Estimates from a network trained on simulations for possibly hypothetical materials

We ran ML-r2SCAN with HSE06 band edges on a V3Sb/Si(100) stack, with interfacial Mg (remark: this method failed a lab check) and found that its electron barrier is 0.40 eV.
We ran ML-r2SCAN with HSE06 band edges on a HfH2/O-terminated diamond(100) stack (remark: this method failed a lab check) and found that its electron barrier is 3.54 eV.
When a BaSi6/Si(110) stack is calculated with ML-r2SCAN with HSE06 band edges (remark: this method failed a lab check), the electron barrier is 0.66 eV.
We ran ML-r2SCAN with HSE06 band edges on a TiNi2Ga/ZnTe(110) stack (remark: this method failed a lab check) and found that its electron barrier is 0.92 eV.
We ran ML-r2SCAN with HSE06 band edges on an ErPt3/InAlP2(001) stack (remark: this method failed a lab check; 4f levels left out) and found that its electron barrier is 1.07 eV.
We ran ML-r2SCAN with HSE06 band edges on a La/GaN(0001) stack (remark: this method failed a lab check) and found that its electron barrier is 0.54 eV.
When a ScPt3/Si(110) stack, with interfacial Sr is calculated with ML-r2SCAN with HSE06 band edges (remark: this method failed a lab check), the electron barrier is 0.60 eV.
When Ni2Ge on 6H-SiC(000-1) is calculated with ML-r2SCAN with HSE06 band edges (remark: this method failed a lab check), the electron barrier is 0.99 eV.